Estimates, from a fitted model

# ML-estimated band gap [electron volts]; ML-estimated Young modulus [gigapascals]; ML-estimated characteristic Debye temperature [kelvins]; ML-estimated atomic volume [Å³]; ML-estimated formation energy [eV/atom]
Cd0.9In0.1S: 2.45 46.6 210 25.0 -0.76
Zn$_{2}$AsN$_{3}$: 2.85 219 550 11.62 -0.20
Ga$_{1.04}$Fe$_{0.96}$O$_{3}$: 2.28 234 580 10.28 -1.96
Te2As2O9: 3.93 79 330 13.94 -1.29
CsGeS6: 2.74 22.7 190 27.7 -0.58
Zn$_{0.9}$Li$_{0.1}$Ga$_{0.3}$Ge$_{1.7}$N$_{3}$: 3.17 238 590 11.79 -0.43
Rb2Ba2La2P2O3: 1.65 61 230 26.5 -2.15
Sr$_{2}$Ni$_{0.91}$Mg$_{0.09}$WO$_{6}$: 3.19 177 420 12.19 -2.65
TeSb$_{2}$O$_{2}$: 0.84 84 250 19.42 -0.97
PrDyO$_{3}$: 5.07 178 400 14.85 -3.81
Ag$_{2}$SnSrS$_{4}$: 1.59 41.0 200 23.6 -0.86
Gd2O12W3: 4.44 85 290 14.81 -2.73
Ni$_{0.36}$Fe$_{0.64}$C$_{2}$Sb$_{2}$: 0.90 104 310 17.16 0.45
In$_{3}$Tl$_{3}$GdCsS$_{8}$: 2.35 41.0 170 27.5 -1.01
Y$_{2}$Na$_{0.3}$S$_{0.1}$O$_{2.82}$: 5.57 164 480 14.47 -3.70
Sr2CaSi2S6O [P-421m]: 4.17 61 320 22.6 -1.96
ClF$_{5}$: 5.02 13.1 180 14.99 -0.71
Sr$_{3}$Pr$_{2}$As$_{4}$Se$_{16}$: 1.52 40.6 190 27.2 -1.03
Li0.5Zn0.5Sn1.6Ga0.4N3: 1.89 175 460 13.06 -0.25
KGdSe$_{2}$: 3.10 56 230 29.4 -1.98
AlHg$_{2}$AgS$_{4}$: 1.66 49.2 190 23.0 -0.54
Na2CdO2: 2.93 86 380 13.96 -1.45
ordered Cs$_{0.75}$Rb$_{0.25}$YbSe$_{2}$: 2.04 48.7 170 30.9 -1.84
CaGeGaN$_{3}$: 3.33 195 530 12.96 -0.77
Ge$_{0.77}$Sn$_{0.23}$O$_{2}$ [P4$_{2}$/mnm, tetragonal]: 4.26 328 680 9.86 -1.98
CeLiPO: 1.17 114 360 16.82 -2.29
SrEu$_{1.97}$Ba$_{0.03}$NiO$_{5}$: 2.36 156 370 13.29 -2.88
Ba$_{5}$Ta$_{1.8}$Sb$_{0.2}$Cl$_{2}$O$_{9}$: 4.15 74 260 19.78 -3.14
HfMgSrSe$_{4}$: 2.02 61 230 26.6 -1.73
NiAl2(SO)2: 1.94 114 420 14.05 -1.96
LiDyP$_{3.9}$Sb$_{0.1}$O$_{12}$: 6.78 85 460 12.53 -2.75
CuIn0.64Ga0.36S2: 1.76 77 300 20.3 -0.66